According to ML-r²SCAN, GaGe$_2$Si$_4$As [I-42m] (for T = 300 K) has a median mean free path of heat-carrying phonons of 526 nm.

At the ML-r2SCAN+rVV10 level, NaBeInBr$_4$ [P2$_1$/m] (for T = 300 K) shows a median mean free path of heat-carrying phonons of 3.3 nm.

According to ML-r²SCAN, HfZr$_3$Ge$_4$O$_{16}$ [P2/c] (for T = 300 K) has a median mean free path of heat-carrying phonons of 37 nm.

At the ML-r2SCAN+U level, Co2MnO3 [Cc] (at 300 K) shows a median mean free path of heat-carrying phonons of 63 nm.

At the ML-r2SCAN+U level, Ca2Mg3O8 [C2/m] (at 300 K) shows a median mean free path of heat-carrying phonons of 32 nm.

At the ML-r2SCAN+U level, Ra2SnO4 [Imma] (at 300 K) shows a median mean free path of heat-carrying phonons of 18 nm.

According to ML-r²SCAN, orthorhombic Tm₃LuAs₄O₁₆ [Pnma, #62] (at T = 300 K) has a median mean free path of heat-carrying phonons of 42 nm.

According to ML-r²SCAN, Mn$_2$SiO$_5$ [C2/c] (for T = 300 K) has a median mean free path of heat-carrying phonons of 16 nm.

At the ML-r2SCAN+rVV10 level, NaAgGa$_2$Te$_4$ [I-4] (for T = 300 K) shows a median mean free path of heat-carrying phonons of 17 nm.

At the ML-r²SCAN level, yttrium oxyorthogermanate [P2$_1$/c] (for T = 300 K) shows a median mean free path of heat-carrying phonons of 26 nm.

At the ML-r2SCAN+U level, Y2NiSiO6 [Pca21] (at 300 K) shows a median mean free path of heat-carrying phonons of 38 nm.

At the ML-r2SCAN+rVV10 level, P2TeSe6 [R3] (at 300 K) shows a median mean free path of heat-carrying phonons of 21 nm.